Estimates for ideal, clean interfaces

RuO2 (101) on In (001)
functional: ML-r2SCAN+rVV10
work of separation: 1.94 J/m²

Ni3Si (111) on HoRh (100)
functional: ML-r2SCAN+rVV10
work of separation: 3.85 J/m²

Fm-3m Co(111) on Pm-3m TbMg(100)
functional: ML-r2SCAN+rVV10
work of separation: 3.25 J/m²

Fm-3m Co(100) on R3m GeTe(11-20)
functional: ML-r2SCAN+rVV10
remark: this method failed a lab check: work of separation
work of separation: 2.21 J/m²

Fm-3m Th(111) on Pm-3m MgAu(111)
functional: ML-r2SCAN+rVV10
work of separation: 2.46 J/m²

P4/nmm TaMoN(001) on R32 Ni3Se2(10-11)
functional: ML-r2SCAN+rVV10
work of separation: 1.48 J/m²

Ca3SnO (110) on CaWO4 (101)
functional: ML-r2SCAN+rVV10
work of separation: 0.92 J/m²

Pnma NiGe(011) on R-3m Y2C(10-14)
functional: ML-r2SCAN+rVV10
work of separation: 2.29 J/m²

NbB2 (10-11) on Ni3N (10-11)
functional: ML-r2SCAN+rVV10
work of separation: 4.45 J/m²

body-centered cubic W (110) on cubic ZnS (111)B
functional: ML-r2SCAN+rVV10
remark: this method failed a lab check: work of separation
work of separation: 2.07 J/m²

Pm-3m ThRh3(110) on Pnma PrScO3(100)
functional: ML-r2SCAN+rVV10
remark: this method failed a lab check: work of separation
work of separation: 2.32 J/m²

Mo2N (001) on tetragonal GeO2 (100)
functional: ML-r2SCAN+rVV10
remark: this method failed a lab check: work of separation
work of separation: 2.19 J/m²

YNi2 (110) on Fe3Al2Si4 (010)
functional: ML-r2SCAN+rVV10
work of separation: 4.09 J/m²

P4/mmm TiAl(110) on P63/mmc NiSb(10-10)
functional: ML-r2SCAN+rVV10
work of separation: 2.08 J/m²

WN (0001) on VH2 (111)
functional: ML-r2SCAN+rVV10
work of separation: 5.44 J/m²

Pm-3m PrHg(100) on P4/mmm Ba2Nb5O9(001)
functional: ML-r2SCAN+rVV10
work of separation: 1.94 J/m²

WSi2 (110) on Cu2CdSnS4 (001)
functional: ML-r2SCAN+rVV10
remark: this method failed a lab check: work of separation
work of separation: 1.5 J/m²

Ni3C (01-12) on TbN (100)
functional: ML-r2SCAN+rVV10
remark: this method failed a lab check: work of separation
work of separation: 2.66 J/m²

rhombohedral CuAlO2 (01-12) on Ga2Te5 (121)
functional: ML-r2SCAN+rVV10
work of separation: 0.54 J/m²

Cd (0001) on Hf2S (0001)
functional: ML-r2SCAN+rVV10
work of separation: 2.38 J/m²

W2C (101) on Mo3Ge (111)
functional: ML-r2SCAN+rVV10
work of separation: 5.19 J/m²

Pm-3m CoAl(110) on Fd-3m MgAl2O4(110)
functional: ML-r2SCAN+rVV10
remark: this method failed a lab check: work of separation
work of separation: 1.37 J/m²

NaCl (100) on Si3Ge (110) [diamond structure (100)]
functional: ML-r2SCAN+rVV10
work of separation: 0.27 J/m²

Fe (110) on Ta2O5 (111)
functional: ML-r2SCAN+rVV10
remark: this method failed a lab check: work of separation
work of separation: 1.5 J/m²

Ga (001) on AgCuS (001)
functional: ML-r2SCAN+rVV10
remark: this method failed a lab check: work of separation
work of separation: 1.46 J/m²

NaNO3 (0001) on ZnSiO3 (100)
functional: ML-r2SCAN+rVV10
work of separation: 0.5 J/m²

Nb4N5 (100) on TaP (001)
functional: ML-r2SCAN+rVV10
work of separation: 3.63 J/m²

LiZn (100) on FeSi (100)
functional: ML-r2SCAN+rVV10
remark: this method failed a lab check: work of separation
work of separation: 2.94 J/m²

TaGe2 (10-10) on YSe (100)
functional: ML-r2SCAN+rVV10
work of separation: 1.83 J/m²

Sc(0001) on ZrO2(001) (baddeleyite structure)
functional: ML-r2SCAN+rVV10
remark: this method failed a lab check: a work of adhesion's change between two substrates
work of separation: 2.68 J/m²

V6Si5 (010) on NbAs (001)
functional: ML-r2SCAN+rVV10
work of separation: 4.51 J/m²

Pnma Cr3C2(001) on P6/mmm VB2(10-12)
functional: ML-r2SCAN+rVV10
work of separation: 5.03 J/m²